Note: every value here is a machine-learned estimate of the named method's result; none was calculated or measured. Some random noise has been added.

In this work, the trapping energy (energy released when the neutral cluster binds one more neutral interstitial) for a complex of one vacancy and four B on adjoining lattice sites in diamond-cubic Ge (Fd-3m) after capturing interstitial vanadium at the ML-predicted HSE06 hybrid DFT level is 3.8 eV.
For phosphorus substituting for silicon adjacent to zirconium substituting for silicon (P$_{Si}$–Zr$_{Si}$) in zinc-blende SiGe (chemically ordered alloy), ML-predicted HSE06 hybrid DFT gives the binding energy of the complex (neutral defects, positive = bound) as 0.53 eV.
ML-predicted HSE06 hybrid DFT | the complex formed when the chromium interstitial joins the dopant-decorated vacancy Si2V in diamond-cubic Ge (Fd-3m) | neutral-interstitial binding energy | about 4.0 eV
The short answer is that the ML-predicted HSE06 hybrid DFT binding energy of the complex (positive means attraction) for neutral pair from neutral constituents for the Mo interstitial adjacent to Fe at a substitutional site in diamond cubic Si is 2.22 eV.
Property: interstitial trapping energy; system: interstitial cobalt attached to a vacancy decorated with one Be on adjacent substitutional sites in diamond cubic Si (Fd-3m) (remark: all defects neutral); ML-predicted HSE06 hybrid DFT value: 3.3 eV.
The ML-predicted HSE06 hybrid DFT number for the total complex binding energy (summed formation energies of the neutral constituents minus that of the neutral cluster) of a complex of one vacancy and two As and one B on adjoining lattice sites in silicon is 4.4 eV.
